ML estimates for real and hypothetical materials

formula  space group  case  method  remark  transition level above valence band (+1/0) [eV]
GeS2  P4_2/nmc  Co-on-S substitution  ML-HSE06  further charges may be stable  0.79
Ca3GeO  Pm-3m  P on Ge's site  ML-HSE06  further charges may be stable  0.46
Cu6CdMn2Ge3S12  P4/mmm  Ge-on-Cd antisite  ML-HSE06  further charges may be stable  0.37
ordered PbBr0.5Cl1.5  C2/m  B-on-Pb substitution  ML-HSE06  further charges may be stable  2.59